Estimated by a model fitted to DFT

* α-Al2O3, La_Al-Mo_Al complex: ML-estimated HSE06 (remark: shallow levels aren't counted) (0/-1) level measured from the valence band maximum 6.15 eV
* monoclinic HfO2, Mn interstitial as a nearest neighbour of Sn on the Hf sublattice: surrogate HSE06 (remark: shallow levels aren't counted) thermodynamic +1/0 level above the valence band 3.42 eV
* monoclinic ZrO2, Na on the Zr sublattice in the first coordination shell of Y at a site normally held by Zr: ML-HSE06 (remark: shallow levels aren't counted) location of ε(0/-1) above the valence band edge 0.8 eV
* 4H-SiC, Zr-on-C substitution and Zr occupying one C site side by side: ML-estimated HSE06 (remark: shallow levels aren't counted) position of the +4/+3 level above the VBM 0.25 eV